Estimated by a model fitted to DFT

When a Nb dopant on a Hf site neighboring a Ti dopant on a Hf site in monoclinic hafnium dioxide is calculated with ML-predicted HSE06 (remark: shallow levels aren't counted), the (0/1-) thermodynamic transition level above the valence band edge is 4 eV.
When Al on Ga's site next to N on O's site in beta-Ga2O3 (space group C2/m) is calculated with surrogate HSE06 (remark: shallow levels aren't counted), the (2+/1+) thermodynamic transition level above the valence band edge is 1.05 eV.
We ran estimated HSE06 on a La-on-Al antisite defect neighboring a Lu dopant on a La site in rhombohedral lanthanum aluminum oxide (space group R-3c) (remark: shallow levels aren't counted) and found that its (2+/1+) thermodynamic transition level above the valence band edge is 0.42 eV.
When Ag on Zr's site next to Sr on Hf's site in HfZrO4 (space group Pc) (an ordered alloy) is calculated with ML-estimated HSE06 (remark: shallow levels aren't counted), the (1-/3-) thermodynamic transition level above the valence band edge is 1.55 eV.
When an As dopant on a N site neighboring a Sn dopant on an Al site in aluminium nitride is calculated with ML-predicted HSE06 (remark: shallow levels aren't counted), the (1+/1-) thermodynamic transition level above the valence band edge is 4.29 eV.
When a Ge dopant on a Zr site neighboring an In dopant on a Zr site in monoclinic zirconium oxide is calculated with ML-estimated HSE06 (remark: shallow levels aren't counted), the (0/1-) thermodynamic transition level above the valence band edge is 0.86 eV.
We ran ML-estimated HSE06 on interstitial Co next to interstitial K in wurtzite ZnO (space group P63mc) (remark: shallow levels aren't counted) and found that its (3+/2+) thermodynamic transition level above the valence band edge is 0.81 eV.
When Ga on Ge's site next to Zn on Ge's site in rutile GeO2 (space group P42/mnm) is calculated with surrogate HSE06 (remark: shallow levels aren't counted), the (1+/0) thermodynamic transition level above the valence band edge is 0.12 eV.
When a Be dopant on a Si site neighboring Li at an interstitial site in 4H-carborundum is calculated with estimated HSE06 (remark: shallow levels aren't counted), the (0/1-) thermodynamic transition level above the valence band edge is 0.49 eV.
When a Sn-on-O antisite defect neighboring Li at an interstitial site in tetragonal rutile stannic oxide is calculated with estimated HSE06 (remark: shallow levels aren't counted), the (3+/1+) thermodynamic transition level above the valence band edge is 1.7 eV.
When N on a lattice site neighboring Cr at an interstitial site in elemental silicon is calculated with surrogate HSE06 (remark: shallow levels aren't counted), the (1+/0) thermodynamic transition level above the valence band edge is 0.23 eV.
We ran ML-HSE06 on Sn on Ga's site next to interstitial N in wurtzite GaN (space group P63mc) (remark: shallow levels aren't counted) and found that its (1+/0) thermodynamic transition level above the valence band edge is 1.79 eV.
When a vacancy neighboring Ni at an interstitial site in cubic diamond (carbon) is calculated with estimated HSE06 (remark: shallow levels aren't counted), the (1-/2-) thermodynamic transition level above the valence band edge is 4.8 eV.
When Ga on Sr's site next to Y on Ti's site in tetragonal SrTiO3 (space group I4/mcm) is calculated with ML-predicted HSE06 (remark: shallow levels aren't counted), the (0/2-) thermodynamic transition level above the valence band edge is 3.26 eV.
We ran ML-estimated HSE06 on a Ga dopant on an Y site neighboring a Te dopant on an O site in cubic yttrium(III) oxide (remark: shallow levels aren't counted) and found that its (0/2-) thermodynamic transition level above the valence band edge is 5.07 eV.
We ran ML-estimated HSE06 on a Ge dopant on a Si site neighboring an Y dopant on a Si site in sinoite (disilicon dinitride oxide) (remark: shallow levels aren't counted) and found that its (1+/0) thermodynamic transition level above the valence band edge is 0.56 eV.
When a Si-on-Hf antisite defect neighboring K at an interstitial site in hafnon (hafnium orthosilicate) is calculated with surrogate HSE06 (remark: shallow levels aren't counted), the (2+/1+) thermodynamic transition level above the valence band edge is 0.45 eV.
We ran ML-predicted HSE06 on a Ge dopant on a Si site neighboring C at an interstitial site in beta-trisilicon tetranitride (remark: shallow levels aren't counted) and found that its (0/1-) thermodynamic transition level above the valence band edge is 3.51 eV.
When Sc on In's site next to W on In's site in CuAu-I ordered InGaAs2 (space group P-4m2) (an ordered alloy) is calculated with surrogate HSE06 (remark: shallow levels aren't counted), the (2+/1+) thermodynamic transition level above the valence band edge is 0.23 eV.
We ran surrogate HSE06 on H at an interstitial site neighboring K at an interstitial site in alpha-quartz silicon dioxide (remark: shallow levels aren't counted) and found that its (0/2-) thermodynamic transition level above the valence band edge is 7.69 eV.
When Mo on Al's site next to Sn on Al's site in alpha-Al2O3 (space group R-3c) is calculated with ML-predicted HSE06 (remark: shallow levels aren't counted), the (2-/3-) thermodynamic transition level above the valence band edge is 7.8 eV.
When Lu on B's site next to interstitial Li in h-BN (space group P63/mmc) is calculated with surrogate HSE06 (remark: shallow levels aren't counted), the (1+/0) thermodynamic transition level above the valence band edge is 4.04 eV.
We ran surrogate HSE06 on an Ag dopant on an In site neighboring a Zr dopant on an In site in bixbyite indium sesquioxide (remark: shallow levels aren't counted) and found that its (2+/1+) thermodynamic transition level above the valence band edge is 0.21 eV.
We ran surrogate HSE06 on an As dopant on a S site neighboring Cr at an interstitial site in molybdenite (molybdenum(IV) sulfide) (space group P6_3/mmc) (remark: shallow levels aren't counted) and found that its (1+/0) thermodynamic transition level above the valence band edge is 1.21 eV.
When a Nb dopant on a Ga site neighboring a vacant Ga site in gallium(III) arsenide is calculated with ML-predicted HSE06 (remark: shallow levels aren't counted), the (1-/2-) thermodynamic transition level above the valence band edge is 1.04 eV.
We ran ML-estimated HSE06 on a B dopant on a Si site neighboring a Lu dopant on a Si site in zinc-blende SiGe (space group F-43m) (ordered arrangement of the alloy atoms) (remark: shallow levels aren't counted) and found that its (1-/2-) thermodynamic transition level above the valence band edge is 0.6 eV.
We ran ML-HSE06 on an O-on-Zn antisite defect neighboring a Sc dopant on an In site in monoclinic indium gallium zinc oxide (space group P2/m) (ordered arrangement of the alloy atoms) (remark: shallow levels aren't counted) and found that its (0/2-) thermodynamic transition level above the valence band edge is 2.83 eV.
When a Hf dopant on a W site neighboring Fe at an interstitial site in tungstenite (tungsten disulphide) (space group P6_3/mmc) is calculated with estimated HSE06 (remark: shallow levels aren't counted), the (0/1-) thermodynamic transition level above the valence band edge is 1.1 eV.
When a Lu dopant on a Mg site neighboring Co at an interstitial site in magnesia is calculated with ML-predicted HSE06 (remark: shallow levels aren't counted), the (4+/3+) thermodynamic transition level above the valence band edge is 0.4 eV.
When a Hf dopant on a Si site neighboring an Y dopant on a Zr site in zircon-type ZrSiO4 is calculated with estimated HSE06 (remark: shallow levels aren't counted), the (1+/0) thermodynamic transition level above the valence band edge is 0.15 eV.
We ran surrogate HSE06 on a Ga dopant on a Ca site neighboring a vacant F site in cubic calcium difluoride (space group Fm-3m) (remark: shallow levels aren't counted) and found that its (2+/0) thermodynamic transition level above the valence band edge is 6.38 eV.